Machine-learning estimates, not calculations

[estimated r2SCAN+rVV10] Lu₂O₃(110)/Ba₂CaWO₆(112): work of separation = 1.4 J/m²
[estimated r2SCAN+rVV10] Pm-3m YbIn(110) on P63mc GaN(11-20) (remark: this method failed a lab check: work of separation): work of separation = 1.7 J/m²
[estimated r2SCAN+rVV10] NbB(010)/MgGeP₂(110) (remark: this method failed a lab check: work of separation): work of separation = 3.4 J/m²
[estimated r2SCAN+rVV10] Mo₃Ge(100)/Zr₂InN(10-10): work of separation = 2.6 J/m²
[estimated r2SCAN+rVV10] YPt₂(100)/TiO₂(112) (I4₁/amd) (remark: this method failed a lab check: work of separation): work of separation = 2.2 J/m²
[estimated r2SCAN+rVV10] Im-3m Ta(110) on P63/mcm Hf5Al3N(0001): work of separation = 4.2 J/m²
[estimated r2SCAN+rVV10] AlF₃(10-11)/BaAgSb(0001): work of separation = 0.5 J/m²
[estimated r2SCAN+rVV10] Cu(001) in contact with YF₃(010) (β-YF3 type) (remark: this method failed a lab check: a work of adhesion's change between two substrates): work of separation = 0.4 J/m²
[estimated r2SCAN+rVV10] Ba₂NF(0001)/MoSe₂(0001): work of separation = 0.4 J/m²
[estimated r2SCAN+rVV10] Cu(111)/BaS(100) (remark: this method failed a lab check: work of separation): work of separation = 0.8 J/m²
[estimated r2SCAN+rVV10] LaPt₂(110)/SrCN₂(01-12) (remark: this method failed a lab check: work of separation): work of separation = 1.1 J/m²
[estimated r2SCAN+rVV10] Sb₂Te(0001)/AlNbO₄(20-1) (remark: this method failed a lab check: work of separation): work of separation = 0.2 J/m²
[estimated r2SCAN+rVV10] NiTiO₃(0001)/cubic ZnS(111)B: work of separation = 1.6 J/m²
[estimated r2SCAN+rVV10] Re(10-10)/Ge₂As₂Te₅(0001) (remark: this method failed a lab check: work of separation): work of separation = 1.8 J/m²
[estimated r2SCAN+rVV10] Pm-3m SrHg(111) on R-3m Sb2Te3(0001) (remark: this method failed a lab check: work of separation): work of separation = 1 J/m²
[estimated r2SCAN+rVV10] P41212 TeO2(100) on C2/c Y2SiO5(11-1): work of separation = 1.1 J/m²